Estimates for ideal, clean interfaces

{"formula": "Pm-3m VTc(110) on P4/nmm TaMoN(001)", "xc": "ML-r2SCAN+rVV10", "work of separation [J/m²]": 3.05}
{"formula": "Fm-3m BaO(100) on Fdd2 Sr3As4(110)", "xc": "ML-r2SCAN+rVV10", "work of separation [J/m²]": 0.54}
{"formula": "P63/mmc K3Sb(0001) on Pn-3m Cu2O(111)", "xc": "ML-r2SCAN+rVV10", "work of separation [J/m²]": 1.19}
{"formula": "hexagonal Dy(0001)/hexagonal Lu(10-11) stack", "xc": "ML-r2SCAN+rVV10", "work of separation [J/m²]": 2.36}
{"formula": "tetragonal TiAl3(001)/cubic LiTl(100) stack", "xc": "ML-r2SCAN+rVV10", "work of separation [J/m²]": 1.82}
{"formula": "Pbam Y4C5(100) on P-3m1 MgI2(0001)", "xc": "ML-r2SCAN+rVV10", "remark": "this method failed a lab check: work of separation", "work of separation [J/m²]": 0.39}
{"formula": "cubic TlBr(100)/tetragonal TmOI(001) stack", "xc": "ML-r2SCAN+rVV10", "work of separation [J/m²]": 0.23}
{"formula": "Im-3m V(110) on I41/amd Mg2NF(101)", "xc": "ML-r2SCAN+rVV10", "remark": "this method failed a lab check: work of separation", "work of separation [J/m²]": 1.71}
{"formula": "trigonal La2O2S(0001)/orthorhombic InI(010) stack", "xc": "ML-r2SCAN+rVV10", "work of separation [J/m²]": 0.37}
{"formula": "Sb(0001) bonded to Na2O(111)", "xc": "ML-r2SCAN+rVV10", "remark": "this method failed a lab check: a work of adhesion's change between two substrates", "work of separation [J/m²]": 0.34}
{"formula": "tetragonal MoSi2(110)/hexagonal V2GaC(0001) stack", "xc": "ML-r2SCAN+rVV10", "work of separation [J/m²]": 5.2}
{"formula": "cubic GaN(100)/GaSe(0001) [P-6m2] stack", "xc": "ML-r2SCAN+rVV10", "work of separation [J/m²]": 0.39}
{"formula": "cubic NdS(100)/tetragonal BaCu2O2(001) stack", "xc": "ML-r2SCAN+rVV10", "remark": "this method failed a lab check: work of separation", "work of separation [J/m²]": 1.72}
{"formula": "tetragonal MoO2(100)/cubic Rh(110) stack", "xc": "ML-r2SCAN+rVV10", "work of separation [J/m²]": 2.16}
{"formula": "Pt3Sn(111) bonded to NiSi2(110)", "xc": "ML-r2SCAN+rVV10", "remark": "this method has passed no lab check, and failed one on pairs that react", "work of separation [J/m²]": 2.9}
{"formula": "cubic Fe(110)/orthorhombic P2O5(100) stack", "xc": "ML-r2SCAN+rVV10", "remark": "this method failed a lab check: work of separation", "work of separation [J/m²]": 0.52}
{"formula": "tetragonal In(110)/rhombohedral ZnSnF6(11-20) stack", "xc": "ML-r2SCAN+rVV10", "remark": "this method failed a lab check: work of separation", "work of separation [J/m²]": 0.8}
{"formula": "Cmcm NbB(001) on I4/mmm WSi2(001)", "xc": "ML-r2SCAN+rVV10", "work of separation [J/m²]": 4.29}
{"formula": "Ir(111) bonded to MgTiO3(10−14)", "xc": "ML-r2SCAN+rVV10", "remark": "this method failed a lab check: a work of adhesion's change between two substrates", "work of separation [J/m²]": 1.24}
{"formula": "W(100) [Pm-3n]/orthorhombic SrCaSn(100) stack", "xc": "ML-r2SCAN+rVV10", "remark": "this method failed a lab check: work of separation", "work of separation [J/m²]": 2.33}
{"formula": "tetragonal MnPt(101)/orthorhombic KO(111) stack", "xc": "ML-r2SCAN+rVV10", "remark": "this method failed a lab check: work of separation", "work of separation [J/m²]": 0.54}
{"formula": "tetragonal TiAl3(101)/hexagonal Tc(10-11) stack", "xc": "ML-r2SCAN+rVV10", "work of separation [J/m²]": 4.53}
{"formula": "Ag(001) bonded to MgTiO3(0001)", "xc": "ML-r2SCAN+rVV10", "remark": "this method failed a lab check: a work of adhesion's change between two substrates", "work of separation [J/m²]": 0.73}
{"formula": "tetragonal Ba2TiSi2O8(110)/orthorhombic CaBr2(110) stack", "xc": "ML-r2SCAN+rVV10", "work of separation [J/m²]": 0.9}